Surrogate-model predictions

Crystal & Theory & Remark & W_sep [J m⁻²] \\
\hline
film of TiSi2 (001) (Fddd) on La2O2Te (103) & ML-r2SCAN+rVV10 & this method failed a lab check: work of separation & 1.3 \\